Estimates, from a fitted model

# ML-estimated band gap E_g [electron volts]; ML-estimated thermal conductivity [W/(m K)]; ML-estimated mean atomic volume [Å³]; ML-estimated Debye temperature θ_D [K]
Nd₀.₀₆Ho₁.₉₄SnO₄: 3.29 1.9 15.47 325
Na₂Ga₂SiS₆: 3.64 1.4 22.7 268
Tb2B8O15: 7.40 5.4 9.34 681
Sn0.9Cu0.1VO5As: 1.82 2.7 13.65 370
GdLi2IS2: 3.39 1.0 22.7 252
CrAl2(PbO2)6: 2.23 1.4 16.56 227
FeGeO2: 1.67 4.4 13.09 378
F-43m Ca₀.₉₈Ge₀.₀₂S: 4.40 12 23.1 438
Gd(BiS2)3: 0.93 0.67 24.5 211
In2Se2.51Te0.49: 1.53 1.0 30.9 165
Sr₀.₁₃Pb₀.₈₇S: 1.09 0.8 26.4 205
CuSbPbS₁.₈Se₁.₂: 1.04 0.55 23.8 196
EuHg₀.₉₈Zn₀.₀₂GeSe₄: 2.02 0.75 27.3 173
In₀.₂₂Ga₀.₇₈N: 2.55 33 12.26 552
CsYCoSe₃: 1.19 1.0 29.2 178
B₂O₀.₃S₂.₇: 3.12 5.4 20.0 273
LaMgTa₄NO₁₁: 3.17 1.9 12.03 442
Zn₀.₇₈₈₈Cd₀.₁₉₇₂Te₀.₇₅₅Sb₀.₂₅₉: 1.49 2.1 29.0 215
caesium trivanadate (CsV₃O₈): 2.11 1.6 15.13 321
Rb₄CdI₆: 4.11 0.44 44.6 104
Y₀.₉₉Ce₀.₀₁PO₄: 8.55 10 11.96 566
NaGeAsO5: 4.73 4.5 11.89 482
magnesium tellurite (MgTeO₃): 4.31 2.3 13.49 383
NaAs₄Ag₁₁O₁₆: 2.14 1.0 14.53 212